Machine-learning estimates, not calculations

Pm-3m HfRu(110) on Fm-3m NaF(100); estimated r2SCAN+rVV10 (remark: this method failed a lab check: work of separation); ideal work of separation (W_sep): 0.78 J/m²
cubic TiRu (100) on hexagonal CdSe (10-10); estimated r2SCAN+rVV10 (remark: this method failed a lab check: work of separation); ideal work of separation (W_sep): 1.89 J/m²
CsCl-type NdZn (110) on tetragonal HfO2 (101); estimated r2SCAN+rVV10 (remark: this method failed a lab check: work of separation); ideal work of separation (W_sep): 1.34 J/m²
tetragonal YSi2 (001) on hexagonal Pt2Si3 (10-10); estimated r2SCAN+rVV10; ideal work of separation (W_sep): 2.05 J/m²
Pm-3n Nb3Au(100) on I4/mcm Ba3SiO5(001); estimated r2SCAN+rVV10 (remark: this method failed a lab check: work of separation); ideal work of separation (W_sep): 1.86 J/m²
cubic HfC (100) on A-type Nd2O3 (0001); estimated r2SCAN+rVV10 (remark: this method failed a lab check: work of separation); ideal work of separation (W_sep): 1.37 J/m²
cubic LaTe (100) on rhombohedral CuGaO2 (01-12); estimated r2SCAN+rVV10 (remark: this method failed a lab check: work of separation); ideal work of separation (W_sep): 1.01 J/m²
monoclinic TaTe2 (20-1) on tetragonal NbPd3 (112); estimated r2SCAN+rVV10; ideal work of separation (W_sep): 1.51 J/m²
P-3m1 Ag2BaS2(0001) on P-3m1 Sm2O2S(0001); estimated r2SCAN+rVV10; ideal work of separation (W_sep): 0.62 J/m²
I41/amd Sn(101) on F-43m TaRuSb(110); estimated r2SCAN+rVV10 (remark: this method failed a lab check: work of separation); ideal work of separation (W_sep): 2.17 J/m²
cubic HfRu (111) on tetragonal Y2BiO2 (101); estimated r2SCAN+rVV10; ideal work of separation (W_sep): 2.27 J/m²
orthorhombic ScAlO3 (001) on orthorhombic TlI (010); estimated r2SCAN+rVV10; ideal work of separation (W_sep): 0.52 J/m²
Rh(111) on MoB2(01−12) (rhombohedral MoB2 structure); estimated r2SCAN+rVV10 (remark: this method has passed no lab check, and failed one on pairs that react); separation work: 4.34 J/m²
Pmn21 Ag3AsS4(010) on I4/mmm Bi2O2Te(101); estimated r2SCAN+rVV10; ideal work of separation (W_sep): 0.44 J/m²
hexagonal Nb2AlC (0001) on rhombohedral PdCoO2 (01-15); estimated r2SCAN+rVV10; ideal work of separation (W_sep): 4.36 J/m²
cubic MgAg (100) on tetragonal KGa3 (112); estimated r2SCAN+rVV10 (remark: this method failed a lab check: work of separation); ideal work of separation (W_sep): 1.43 J/m²
C15 NdPt2 (100) on hexagonal Zr5Ge3 (10-10); estimated r2SCAN+rVV10; ideal work of separation (W_sep): 3.53 J/m²
Fd-3m YRh2(100) on Pnma MoO3(100); estimated r2SCAN+rVV10 (remark: this method failed a lab check: work of separation); ideal work of separation (W_sep): 3.09 J/m²
cubic LaCd (110) on cubic DyH2 (111); estimated r2SCAN+rVV10; ideal work of separation (W_sep): 1.38 J/m²
Fm-3m RbI(100) on P4/nmm WO3(001); estimated r2SCAN+rVV10; ideal work of separation (W_sep): 0.24 J/m²
rock-salt MgO (100) on rock-salt LuN (100); estimated r2SCAN+rVV10; ideal work of separation (W_sep): 0.64 J/m²
cubic V3Sb (110) on tetragonal NbP (001); estimated r2SCAN+rVV10; ideal work of separation (W_sep): 4.98 J/m²
P63/mmc TaS2(0001) on I4/mcm Mo5Ge3(110); estimated r2SCAN+rVV10; ideal work of separation (W_sep): 1.63 J/m²
Fm-3m ThN(111) on Pmn21 Cu3PSe4(010); estimated r2SCAN+rVV10 (remark: this method failed a lab check: work of separation); ideal work of separation (W_sep): 3.38 J/m²
Pbca ZnSb(010) on I4/mmm Sr2TiO4(001); estimated r2SCAN+rVV10; ideal work of separation (W_sep): 0.44 J/m²
tetragonal MnO2 (110) on TiO2 (110) (P4_2/mnm); estimated r2SCAN+rVV10; ideal work of separation (W_sep): 2.57 J/m²
Pnma NiGe(011) on P63/mmc NiSb(0001); estimated r2SCAN+rVV10; ideal work of separation (W_sep): 2.91 J/m²
cubic LaZn (110) on oP10-CrB4 (101); estimated r2SCAN+rVV10; ideal work of separation (W_sep): 2.74 J/m²
orthorhombic BaPbO3 (001) on orthorhombic ScAlO3 (100); estimated r2SCAN+rVV10; ideal work of separation (W_sep): 1.61 J/m²
Bi(0001) on HfO2(−111) (baddeleyite structure); estimated r2SCAN+rVV10 (remark: this method failed a lab check: a work of adhesion's change between two substrates); separation work: 0.41 J/m²
Pm-3m VRh3(110) on R-3m LiPb(10-11); estimated r2SCAN+rVV10; ideal work of separation (W_sep): 2.77 J/m²
tetragonal Co2B (110) on hexagonal MoS2 (0001); estimated r2SCAN+rVV10 (remark: this method failed a lab check: work of separation); ideal work of separation (W_sep): 1.74 J/m²